Sc4Ta3Nb7Fe6Ni2 in Cm, monoclinic was studied in ML-DFT-r2SCAN, where its DOS(EF) equals 0.76 per eV per atom.
Within ML-DFT-r2SCAN, Hf3Fe5Sb3P8 in P1, triclinic is found to have an interband ε2 averaged over 800–2500 nm of 26.0.